film of cubic rubidium fluoride (100) on cubic calcium selenide (100) | ML-r²SCAN+rVV10 with HSE06 band edges | E_v(RbF) - E_v(CaSe): -5.01 eV
film of rock-salt potassium fluoride (100) on orthorhombic AlGaN2(100) [wurtzite (11-20)] | ML-r²SCAN+rVV10 with HSE06 band edges | E_v(KF) - E_v(AlGaN2): -4.99 eV
P-3m1 CaCd2P2(0001) on Fm-3m BaTe(100) | ML-r²SCAN+rVV10 with HSE06 band edges | E_v(CaCd2P2) - E_v(BaTe): 0.80 eV
film of tetragonal SrTiN2(001) on rhombohedral MgAl2Se4(0001) | ML-r²SCAN+rVV10 with HSE06 band edges | E_v(SrTiN2) - E_v(MgAl2Se4): 1.55 eV
4H SiC(0001)A on I4/mmm Ba4As2O(001), fit 2 | ML-r²SCAN+rVV10 with HSE06 band edges | E_v(SiC) - E_v(Ba4As2O): -0.79 eV
film of cubic silicon(111) on orthorhombic RbO(001) | ML-r²SCAN+rVV10 with HSE06 band edges | E_v(Si) - E_v(RbO): 0.30 eV
film of half-Heusler HoNiSb(110) on tetragonal silver gallium sulfide (101) | ML-r²SCAN+rVV10 with HSE06 band edges (remark: 4f levels left out) | E_v(HoNiSb) - E_v(AgGaS2): 1.35 eV
film of tetragonal tin dioxide (100) on rhombohedral KNdS2(0001), fit 4 | ML-r²SCAN+rVV10 with HSE06 band edges (remark: 4f levels left out) | E_v(SnO2) - E_v(KNdS2): -3.09 eV
film of rock-salt potassium hydride (110) on orthorhombic strontium carbonate (001), fit 2 | ML-r²SCAN+rVV10 with HSE06 band edges | E_v(KH) - E_v(SrCO3): 2.03 eV
P41212 PdAs4(100) on I41/amd CaCrO4(101) | ML-r²SCAN+rVV10 with HSE06 band edges | E_v(PdAs4) - E_v(CaCrO4): 2.33 eV
F-43m GaP(100) on Fm-3m CdF2(110), fit 2 | ML-r²SCAN+rVV10 with HSE06 band edges | E_v(GaP) - E_v(CdF2): 4.54 eV
film of hexagonal gallium nitride (10-10) on anti-Ruddlesden-Popper Ca4P2O(110), fit 2 | ML-r²SCAN+rVV10 with HSE06 band edges | E_v(GaN) - E_v(Ca4P2O): -1.75 eV
film of tetragonal barium peroxide (001) on orthorhombic magnesium silicon nitride (010) | ML-r²SCAN+rVV10 with HSE06 band edges | E_v(BaO2) - E_v(MgSiN2): -0.61 eV
film of orthorhombic BaSiN2(010) on cubic magnesium aluminate (110) | ML-r²SCAN+rVV10 with HSE06 band edges | E_v(BaSiN2) - E_v(MgAl2O4): 4.07 eV
I41/a CaWO4(101) on Immm LiC(112), fit 2 | ML-r²SCAN+rVV10 with HSE06 band edges | E_v(CaWO4) - E_v(LiC): -1.11 eV
film of tetragonal tristrontium silicate (101) on orthorhombic potassium triselenide (010) | ML-r²SCAN+rVV10 with HSE06 band edges | E_v(Sr3SiO5) - E_v(K2Se3): -1.14 eV
P63mc AlN(10-10) on P-3m1 Hf2N2S(01-11), fit 2 | ML-r²SCAN+rVV10 with HSE06 band edges | E_v(AlN) - E_v(Hf2N2S): -1.66 eV
film of orthorhombic Bi2TeO6(010) on tetragonal copper gallium sulfide (101) | ML-r²SCAN+rVV10 with HSE06 band edges | E_v(Bi2TeO6) - E_v(CuGaS2): -1.90 eV
F-43m BAs(111)B on I-42d CuInS2(103), fit 2 | ML-r²SCAN+rVV10 with HSE06 band edges | E_v(BAs) - E_v(CuInS2): 0.61 eV
R3c BaB2O4(11-20) on R-3m NaRhO2(0001) | ML-r²SCAN+rVV10 with HSE06 band edges | E_v(BaB2O4) - E_v(NaRhO2): -2.78 eV
film of cubic rubidium iodide (100) on orthorhombic Bi2TeO6(010) | ML-r²SCAN+rVV10 with HSE06 band edges | E_v(RbI) - E_v(Bi2TeO6): 0.51 eV
film of β-PbF2(111) on hexagonal sodium arsenide (0001) | ML-r²SCAN+rVV10 with HSE06 band edges | E_v(PbF2) - E_v(Na3As): -3.57 eV
F-43m ZnTe(110) on P63/mmc AgCoO2(0001) | ML-r²SCAN+rVV10 with HSE06 band edges | E_v(ZnTe) - E_v(AgCoO2): 0.26 eV
film of hexagonal boron nitride (0001) on rhombohedral NaHoS2(0001) | ML-r²SCAN+rVV10 with HSE06 band edges (remark: 4f levels left out) | E_v(BN) - E_v(NaHoS2): -3.05 eV
P63/mmc CuScO2(10-10) on Fm-3m PbTe(110), fit 2 | ML-r²SCAN+rVV10 with HSE06 band edges | E_v(CuScO2) - E_v(PbTe): -1.12 eV
Fm-3m Rb2PbCl6(110) on R-3c RhF3(10-14) | ML-r²SCAN+rVV10 with HSE06 band edges | E_v(Rb2PbCl6) - E_v(RhF3): -0.74 eV
film of orthorhombic strontium pyrotantalate (010) on tetragonal manganese(II) fluoride (110) | ML-r²SCAN+rVV10 with HSE06 band edges | E_v(Sr2Ta2O7) - E_v(MnF2): -1.05 eV
film of trigonal CaCd2P2(0001) on tetragonal potassium tetrachloropalladate(II) (100) | ML-r²SCAN+rVV10 with HSE06 band edges | E_v(CaCd2P2) - E_v(K2PdCl4): 2.34 eV
film of cubic strontium oxide (100) on tetragonal lanthanum copper oxyselenide (101) | ML-r²SCAN+rVV10 with HSE06 band edges | E_v(SrO) - E_v(LaCuOSe): -1.77 eV
I41/amd LuVO4(100) on I-43d Bi4Ge3O12(100) | ML-r²SCAN+rVV10 with HSE06 band edges | E_v(LuVO4) - E_v(Bi4Ge3O12): -0.71 eV
film of orthorhombic barium chloride (001) on trigonal gallium phosphate (0001) | ML-r²SCAN+rVV10 with HSE06 band edges | E_v(BaCl2) - E_v(GaPO4): 0.94 eV
film of tetragonal potassium azide (001) on rhombohedral NaTlO2(10-14) | ML-r²SCAN+rVV10 with HSE06 band edges | E_v(KN3) - E_v(NaTlO2): -0.13 eV